Machine-learning estimates, not calculations

Crystal & Space group & Case & Method & Remark & Result \\
\hline
ordered Hf0.5Zr0.5O2 & Pc & Li–W complex (LiHf–WZr), chemically ordered alloy & ML-HSE06 & - & complex binding energy (energy released on pairing) for Fermi level at the conduction band minimum -1.15 eV \\
4H-SiC & P63mc & Re interstitial migration, doubly positive & ML-predicted r²SCAN & - & migration barrier 2.39 eV \\
beta-Si3N4 & P63/m & Al–Ba complex (AlSi–BaSi) & ML-predicted HSE06 & shallow levels aren't counted & (-/2-) defect level above the top of the valence band 2.39 eV \\
wurtzite GaN & - & Be–Ta complex (BeGa–TaGa) & estimated HSE06 & shallow levels aren't counted & (+/0) defect level above the top of the valence band 2.97 eV \\